Machine-learning estimates, not calculations

Formula  Method  Remark  Result
Pm-3m TmAu(100)/Pm-3m HoTl(100) interface  ML-estimated r2SCAN+rVV10  -  interface separation energy 2.8 J/m²
Fm-3m NdTe(100)/P6/mmm NbB<sub>2</sub>(0001) interface  ML-estimated r2SCAN+rVV10  -  interface separation energy 2.3 J/m²
R-3m Y<sub>2</sub>C(0001)/P-62m Pd<sub>2</sub>Si(0001) interface  ML-estimated r2SCAN+rVV10  -  interface separation energy 3.55 J/m²
film of Ti(0001) on FeB-structured ZrSi(111)  ML-estimated r2SCAN+rVV10  this method has passed no lab check, and failed one on pairs that react  work of interfacial separation per unit area 3.98 J/m²
P6/mmm TaB2(10-11) on Cmcm Pd3S(001)  ML-estimated r2SCAN+rVV10  -  interface separation energy 2.85 J/m²
P63/mmc AuSn(0001) on Pnma Ni2Si(001)  ML-estimated r2SCAN+rVV10  -  interface separation energy 2.75 J/m²
F-43m AlSb(110)/Pa-3 RuTe<sub>2</sub>(100) interface  ML-estimated r2SCAN+rVV10  -  interface separation energy 1.09 J/m²
Fd-3m YPt<sub>2</sub>(110)/P4<sub>2</sub>/mnm TaO<sub>2</sub>(110) interface  ML-estimated r2SCAN+rVV10  -  interface separation energy 2.15 J/m²
Ca(111) on Ta-ended TaN(0001) (ε-TaN structure)  ML-estimated r2SCAN+rVV10  this method has passed no lab check, and failed one on pairs that react  work of interfacial separation per unit area 3.02 J/m²
I-43d Y2C3(100) on Fm-3m PbS(100)  ML-estimated r2SCAN+rVV10  this method failed a lab check: work of separation  interface separation energy 1.72 J/m²
C2/m CuAl(001) on Pm-3m SrTiO3(100)  ML-estimated r2SCAN+rVV10  this method failed a lab check: work of separation  interface separation energy 2.14 J/m²
I-43m Pd<sub>16</sub>S<sub>7</sub>(110)/Im-3 IrSb<sub>3</sub>(110) interface  ML-estimated r2SCAN+rVV10  this method failed a lab check: work of separation  interface separation energy 2.53 J/m²
Fm-3m ThGe(100)/Pnma GaO<sub>2</sub>H(100) interface  ML-estimated r2SCAN+rVV10  this method failed a lab check: work of separation  interface separation energy 0.75 J/m²
P-31m CaSb2O6(10-11) on Pmn21 Cu2HgSiS4(010)  ML-estimated r2SCAN+rVV10  -  interface separation energy 0.44 J/m²
Pm-3m ThRh<sub>3</sub>(100)/Im-3m Cr(100) interface  ML-estimated r2SCAN+rVV10  -  interface separation energy 6.31 J/m²
Fm-3m NaBr(110) on Pm-3m CsPbF3(110)  ML-estimated r2SCAN+rVV10  -  interface separation energy 0.37 J/m²
I4/mmm TaNi<sub>2</sub>(001)/P-3m1 BaMg<sub>2</sub>Bi<sub>2</sub>(0001) interface  ML-estimated r2SCAN+rVV10  this method failed a lab check: work of separation  interface separation energy 2.03 J/m²
P6<sub>3</sub>/mmc Os(0001)/Aea2 Si<sub>2</sub>CN<sub>4</sub>(100) interface  ML-estimated r2SCAN+rVV10  this method failed a lab check: work of separation  interface separation energy 2.21 J/m²
Cmcm HfSi<sub>2</sub>(010)/Pm-3m Po(100) interface  ML-estimated r2SCAN+rVV10  -  interface separation energy 1.82 J/m²
Fm-3m Au(111)/P3<sub>1</sub>12 V<sub>6</sub>C<sub>5</sub>(0001) interface  ML-estimated r2SCAN+rVV10  -  interface separation energy 3.12 J/m²
I4<sub>1</sub>/amd Sn(101)/R-3m YOF(0001) interface  ML-estimated r2SCAN+rVV10  this method failed a lab check: work of separation  interface separation energy 0.29 J/m²
Fm-3m NiSi<sub>2</sub>(111)/R-3m Sb<sub>2</sub>Te<sub>3</sub>(0001) interface  ML-estimated r2SCAN+rVV10  this method failed a lab check: work of separation  interface separation energy 0.45 J/m²
Fd-3m LuIr2(110) on F-43m TiPtGe(110)  ML-estimated r2SCAN+rVV10  this method failed a lab check: work of separation  interface separation energy 4.06 J/m²
Pnma IrSi(101) on Pmn21 Cu2CdSiSe4(010)  ML-estimated r2SCAN+rVV10  this method failed a lab check: work of separation  interface separation energy 1.1 J/m²